Estimates for ideal, clean interfaces

At the estimated r²SCAN+rVV10 level, I41/amd ScVO4(100) on I41/amd TbPO4(110) shows a work of separation (WoS) of 0.98 J/m^2.
According to estimated r²SCAN+rVV10, rock-salt PaN(100) deposited on CsCl-type PrHg(110) has a work of separation (WoS) of 1.6 J/m^2.
According to estimated r²SCAN+rVV10, tetragonal Zr$_{2}$Ni(211) deposited on rock-salt KF(100) (remark: this method failed a lab check: work of separation) has a work of separation (WoS) of 0.63 J/m^2.
At the estimated r²SCAN+rVV10 level, I-43d Cu15Si4(110) on P-4m2 Si3Ge(112) [diamond structure (110)] (remark: this method failed a lab check: work of separation) shows a work of separation (WoS) of 2.54 J/m^2.
According to estimated r²SCAN+rVV10, I4/mmm K2HgO2(001) on Pm-3m LaAlO3(110) has a work of separation (WoS) of 0.34 J/m^2.
At the estimated r²SCAN+rVV10 level, cubic RuAl(100) deposited on hexagonal LaSeF(10-14) (remark: this method failed a lab check: work of separation) shows a work of separation (WoS) of 2.22 J/m^2.
According to estimated r²SCAN+rVV10, C15 PrMg$_{2}$(110) deposited on trigonal Te(10-10) (remark: this method failed a lab check: work of separation) has a work of separation (WoS) of 2.52 J/m^2.
At the estimated r²SCAN+rVV10 level, hexagonal La(0001) deposited on hexagonal LiPd(10-10) shows a work of separation (WoS) of 3.08 J/m^2.